Values estimated by a neural network for materials that may not exist

With an ML model of a dielectric-dependent hybrid with spin–orbit coupling, we obtain for KTa<sub>0.5</sub>Nb<sub>0.5</sub>O<sub>3</sub>/PbHfO<sub>3</sub> grown on NdScO<sub>3</sub>(001) (remark: this method failed a lab check) a hole barrier from the first layer into the second of -0.79 eV.
Calculations on β-In<sub>0.25</sub>Ga<sub>1.75</sub>O<sub>3</sub>/β-Al<sub>0.5</sub>In<sub>0.5</sub>GaO<sub>3</sub> grown on β-Al<sub>0.25</sub>Ga<sub>1.75</sub>O<sub>3</sub>(010) with an ML model of a dielectric-dependent hybrid with spin–orbit coupling (remark: this method failed a lab check) yield a hole barrier from the first layer into the second of -0.25 eV.
With an ML model of a dielectric-dependent hybrid with spin–orbit coupling, we obtain for KTa<sub>0.5</sub>Sb<sub>0.5</sub>O<sub>3</sub>/Na<sub>0.5</sub>Ag<sub>0.5</sub>TaO<sub>3</sub> grown on SrZrO<sub>3</sub>(001) (remark: this method failed a lab check) a hole barrier from the first layer into the second of -0.62 eV.
Calculations on PbTiO3/Ba0.5Pb0.5SnO3 on PrScO3(001) with an ML model of a dielectric-dependent hybrid with spin–orbit coupling (remark: this method failed a lab check) yield a hole barrier from the first layer into the second of 1.08 eV.